Neither calculated nor measured, every value below is a machine-learned model's estimate of what the named method would find. Some random noise has been added.

Note that the estimated HSE06 pairing energy (positive means attraction) for neutral pair from neutral constituents for a tungsten dopant on a silicon site paired with a vanadium interstitial defect in zinc-blende SiGe (modeled as an ordered alloy) is about 2.5 eV.
In estimated HSE06, the binding energy (positive if they attract) (between neutral defects) associated with Se on Si's site next to interstitial Ag in diamond cubic Si (Fd-3m) is about 0.36 eV.
Estimated binding energy (positive if they attract) (between neutral defects) for Al on Ge's site next to Ta on Si's site in zinc-blende SiGe (F-43m, an ordered alloy) (estimated HSE06): about 1.1 eV.
This section concerns Al on Ge's site next to Ta on Si's site in zinc-blende SiGe (F-43m, an ordered alloy), whose E_b (neutral defects, energy cost of separating the pair) in estimated HSE06 is about 0.8 eV.
This section concerns a ruthenium–nickel defect pair (Ru_Si–Niᵢ) in diamond cubic silicon (Fd3̄m), whose pairing energy for neutral defects (> 0 is attractive) in estimated HSE06 is 1.1 eV.
As for the Mn(Si)–Al(i) complex in zinc blende Si0.5Ge0.5 (an ordered alloy), the Eb for neutral defects (positive means attraction) with estimated HSE06 comes out at about 2.4 eV.
Method: estimated HSE06; property: E_bind for neutral defects (positive = bound); structure: a pair made of a Ru-on-Ge substitution and a H-on-Ge substitution (Ru(Ge)–H(Ge)) in zinc-blende Si0.5Ge0.5 (F-43m, ordered mixed crystal); value: about 0.7 eV.
In the estimated HSE06 description of a complex of a substitutional As atom and a substitutional Ru atom in diamond-cubic germanium, the complex binding energy (neutral defects, positive = bound) is about 0.9 eV.
Applied to a complex of one vacancy and two P and one Be on adjoining lattice sites in diamond-cubic Ge (Fd-3m), estimated HSE06 gives the full dissociation energy (cost of separating the cluster into a vacancy and individual dopants, all neutral) as 3.47 eV.
Within the estimated HSE06 approximation, the binding energy of the complex for neutral defects (positive if bound) for a defect pair of a platinum interstitial and germanium-site phosphorus in zinc blende SiGe (an ordered alloy) takes the value 0.5 eV.
For a system consisting of an Al atom occupying a Si lattice site adjacent to a vanadium interstitial in zinc-blende SiGe (F-43m, ordered alloy structure), the estimated HSE06 pairing energy for neutral pair from neutral constituents (positive = bound) is 1.46 eV.
The binding energy (positive if they attract) (between neutral defects) that estimated HSE06 assigns to a Cu interstitial next to Cr at the Si position (Cu(i)–Cr(Si)) in zinc blende Si0.5Ge0.5 (F-43m, ordered alloy phase) is 2.0 eV.
Checked the estimated HSE06 Eb (neutral defects, energy released on pairing) for Ag on Si's site next to Pd on Si's site in zinc-blende SiGe (F-43m, an ordered alloy) and got 0.2 eV.
The entry for an extra Mn atom between lattice sites added to the vacancy-dopant cluster N2V in silicon records the estimated HSE06 trapping energy (energy released when the neutral cluster binds one more neutral interstitial) as 1.9 eV.
[estimated HSE06] The binding energy (positive if they attract) (between neutral defects) for B on the Si site paired with La on the Ge site in zinc-blende Si0.5Ge0.5 (F-43m, cubic, an ordered alloy) is 0.8 eV.
With exchange and correlation described by estimated HSE06, the pairing energy for neutral defects (isolated defects minus complex) for a defect pair of Ge-site Cu and Si-site Se in zinc-blende Si0.5Ge0.5 (F-43m, an ordered alloy) is about 2.1 eV.
